Crystal & Space group & Method & Static dielectric constant \\
\hline
La2ZrO5 & C2/c & ML-r2SCAN+U, with HSE06's ε∞ & 32 \\